# ML estimates for materials that may not exist (not simulated directly)

ML-r2SCAN run on monoclinic La4CoGa (Cc) finished: formation enthalpy = -0.22 eV per atom
ML-r2SCAN+U run on monoclinic Li2MgNiF6 (P21/c) finished: formation enthalpy = -3.14 eV per atom
ML-HSE06 run on triclinic Fe27Sb26N (P1) finished: formation enthalpy = 0.07 eV per atom
ML-r2SCAN run on monoclinic CdLaF5 (C2/c) finished: formation enthalpy = -3.52 eV per atom